Estimated by a model fitted to DFT

Compound & Method & Remark & Ideal work of separation (W_sep) [J/m²] \\
\hline
Pnnm Zr2Se(110) on Fm-3m CoSi2(111) & estimated r2SCAN+rVV10 & - & 3.66 \\
Ru₂Si(100) [Pnma] on a PdGe(011) [Pnma] substrate & estimated r2SCAN+rVV10 & - & 3.47 \\
Zr₅Te₄(100) [I4/m] on a Cu(110) [Fm3̄m] substrate & estimated r2SCAN+rVV10 & - & 1.15 \\
Fm-3m ErAs(100) on P-4m2 AlInAs2(100) [zincblende (110)] & estimated r2SCAN+rVV10 & this method failed a lab check: work of separation & 0.95 \\